compound; space group; system; functional; result
Br1 C10 F14 Na1; P-1, #2; (1-11) surface plane; ML-r²SCAN; surface energy σ 0.06 J/m²
NaH; Fm-3m; (210) surface, from the bulk band edges; ML-HSE; IP 5.11 eV